Within ML-r²SCAN+rVV10, Sc4Cr5MoO24 (P1) is found to have a total magnetic moment per atom of 0.00 μ_B/atom.
Within ML-DFT (r2SCAN), monoclinic GeSiTe3 (P21/c, #14) is found to have a total magnetic moment per atom of 0.00 μ_B/atom.
Within ML-DFT (r2SCAN), orthorhombic Gd2LuO5PSi (Cmc21, #36) is found to have a total magnetic moment per atom of 0.00 μ_B/atom.
rhombohedral Cs2Ga2Ge3La3O5 (R-3m, #166) was studied in ML-DFT (r2SCAN), where its total magnetic moment per atom equals 0.00 μ_B/atom.